Surrogate-model predictions for real and hypothetical materials (not calculations):

With ML-r²SCAN, we obtain for orthorhombic Be₂HfOsReTa₂ (106) (space group Amm2) a surface energy of 2.90 J/m2.